These calculated values have been blurred a little, so none is exact

According to approximate HSE06, boron on the silicon site next to phosphorus on the silicon site in beta-Si3N4 has an energy of the 0/-2 transition below the conduction band bottom of 1.22 eV. According to approximate HSE06, a complex of Si on the Sc site and a Si_Sc substitution in bixbyite Sc2O3 (remark: the host may rearrange around Si_Sc–Si_Sc(+4)) has a ε(+4/+3) measured down from the conduction band edge of 5.44 eV. According to approximate HSE06, a nearest-neighbor pair of an Y_Ti substitution and Mg at a Ti site in anatase TiO2 (remark: the host may rearrange around Mg_Ti–Y_Ti(0)) has an energy of the 0/-1 transition below the conduction band bottom of 2.29 eV. According to approximate HSE06, C substituting for N and Sn on the Ga sublattice side by side in wurtzite GaN has a +1/0 level below the conduction band minimum of 2.96 eV. According to approximate HSE06, substitutional Ge on the La sublattice paired with Si substituting for La in hexagonal La2O3 (P-3m1) has a depth of the 0/-2 level below the CBM of 0.5 eV. At the approximate HSE06 level, the C_O-La_Hf complex in Hf0.5Zr0.5O2 in hafnia's polar orthorhombic form, with Hf and Zr in alternate (001) planes shows a -1/-3 transition level relative to the CBM (downward) of 2.1 eV.